Estimated by a model fitted to DFT

Formula; Space group; System; Functional; Result
alpha-Al2O3; No. 167; Na_Al-V_O complex; ML-hybrid DFT (HSE06); E_bind for (Na_Al-V_O)^{2-} formed from Na_Al^{2-} + V_O^{0} (energy cost of separating the pair) 0.61 eV
MgO; -; O-site vacancy adjacent to the vanadium interstitial; ML-predicted hybrid DFT (HSE06); E_bind for (V_O-vanadium_i)^{3+} formed from V_O^{+} + vanadium_i^{2+} (energy cost of separating the pair) 0.04 eV
GaN; -; Y_Ga-Cr_i complex; surrogate hybrid DFT (HSE06); E_bind for (Y_Ga-Cr_i)^{+} formed from Y_Ga^{0} + Cr_i^{+} (energy cost of separating the pair) 0.27 eV
2H-WS2; P63/mmc; I on S's site next to a vacancy of W; ML-estimated hybrid DFT (HSE06); E_bind for p-type limit, E_F = E_v (energy cost of separating the pair) 1.22 eV
ZnO; -; Y_Zn-Li_i complex; surrogate hybrid DFT (HSE06); E_bind for p-type limit, E_F = E_v (energy cost of separating the pair) -0.39 eV
bixbyite In2O3; No. 206; B_In-Sn_In complex; estimated hybrid DFT (HSE06); E_bind for Fermi level at the host's own trapped hole's level (energy cost of separating the pair) -0.45 eV
GaP; -; I_P-N_P complex; ML-estimated hybrid DFT (HSE06); E_bind for (I_P-N_P)^{0} formed from I_P^{0} + N_P^{0} (energy cost of separating the pair) 0.33 eV
beta-Ga2O3; C2/m; F on O's site next to interstitial Ga; ML-hybrid DFT (HSE06); E_bind for E_F = E_v + E_g/2 (energy cost of separating the pair) -1.16 eV
beta-Si3N4; -; Sn_Si-Ti_Si complex; surrogate hybrid DFT (HSE06); E_bind for (Sn_Si-Ti_Si)^{-} formed from Sn_Si^{0} + Ti_Si^{-} (energy cost of separating the pair) 0.01 eV
zinc-blende ZnSe; F-43m; Br on Se's site next to Fe on Zn's site; ML-estimated hybrid DFT (HSE06); E_bind for n-type limit, E_F = E_c (energy cost of separating the pair) 0.19 eV
A-La2O3; -; Cu_i-Cu_i complex; ML-estimated hybrid DFT (HSE06); E_bind for (Cu_i-Cu_i)^{0} formed from Cu_i^{-} + Cu_i^{+} (energy cost of separating the pair) 0.72 eV
monoclinic HfO2; P21/c; interstitial Mn next to interstitial N; surrogate hybrid DFT (HSE06); E_bind for (Mn_i-N_i)^{6+} formed from Mn_i^{4+} + N_i^{2+} (energy cost of separating the pair) -1.36 eV
AlAs; -; Se_As-V_As complex; estimated hybrid DFT (HSE06); E_bind for E_F = E_v + E_g/2 (energy cost of separating the pair) 0.18 eV
cubic diamond (C); -; Ti_C-V_C complex; surrogate hybrid DFT (HSE06); E_bind for (Ti_C-V_C)^{0} formed from Ti_C^{0} + V_C^{0} (energy cost of separating the pair) 7.36 eV
HfSiO4; No. 141; Br_O-V_Si complex; ML-estimated hybrid DFT (HSE06); E_bind for p-type limit, E_F = E_v (energy cost of separating the pair) 4.04 eV
HfZrO4; Pc; Ta on Hf's site next to interstitial Mn, an ordered alloy; surrogate hybrid DFT (HSE06); E_bind for (Ta_Hf-Mn_i)^{5+} formed from Ta_Hf^{+} + Mn_i^{4+} (energy cost of separating the pair) -0.34 eV